Q: What does ML-r2SCAN+rVV10 give for melt-quenched amorphous Si–N (77 at.% Si and 23 at.% N, 2.589 g/cm3) (remark: a learned potential made the glass)?
A: The average bond distance is 2.130 Å.

Q: What does ML-r2SCAN+rVV10 give for amorphous Al70Si26Ba4 oxide (remark: a learned potential made the glass)?
A: The average bond distance is 1.845 Å.

Q: What does ML-r2SCAN+rVV10 give for melt-quenched amorphous Al–Te (50 at.% Al and 50 at.% Te) (remark: a learned potential made the glass)?
A: The average bond distance is 2.541 Å.

Q: What does ML-r2SCAN+rVV10 give for amorphous Hf49Zr27Al24 oxynitride with 42% N (remark: a learned potential made the glass)?
A: The average bond distance is 2.085 Å.

Task: estimate the ML-r2SCAN+rVV10 result for melt-quenched amorphous Hf0.53Sc0.25Al0.22O1.765 (remark: a learned potential made the glass).
Answer: average bond distance 2.059 Å

Task: estimate the ML-r2SCAN result for a-Fe0.41Co0.22Ta0.18B0.19 (remark: a learned potential made the glass).
Answer: average bond distance 2.533 Å

Q: What does ML-r2SCAN give for amorphous Fe38Co32Zr23Hf7 (remark: a learned potential made the glass)?
A: The average bond distance is 2.750 Å.

Q: What does ML-r2SCAN+rVV10 give for melt-quenched amorphous Zr0.66Si0.34O2 (remark: a learned potential made the glass)?
A: The average bond distance is 2.004 Å.

Task: estimate the ML-r2SCAN+rVV10 result for melt-quenched amorphous W0.63Si0.16Ta0.11Ti0.1O2.685 (remark: a learned potential made the glass).
Answer: average bond distance 1.834 Å

Task: estimate the ML-r2SCAN result for amorphous Mo85B9Zr6 (remark: a learned potential made the glass).
Answer: average bond distance 2.849 Å

Q: What does ML-r2SCAN+rVV10 give for amorphous Sb41Al32Zn27 oxide (remark: a learned potential made the glass)?
A: The average bond distance is 1.940 Å.

Task: estimate the ML-r2SCAN+rVV10 result for melt-quenched amorphous Ge0.46Si0.26Se0.28 (remark: a learned potential made the glass).
Answer: average bond distance 2.417 Å

Q: What does ML-r2SCAN+rVV10 give for amorphous Si64Hf32Fe4 oxide (remark: a learned potential made the glass)?
A: The average bond distance is 1.821 Å.

Q: What does ML-r2SCAN give for amorphous Fe76Ta24 (remark: a learned potential made the glass)?
A: The average bond distance is 2.677 Å.

Task: estimate the ML-r2SCAN+rVV10 result for melt-quenched amorphous Ge0.07Sb0.46Te0.47 (remark: a learned potential made the glass).
Answer: average bond distance 2.867 Å

Task: estimate the ML-r2SCAN+rVV10 result for melt-quenched amorphous Zr0.59Ta0.25Ti0.1Nb0.06O2.155 (remark: a learned potential made the glass).
Answer: average bond distance 2.072 Å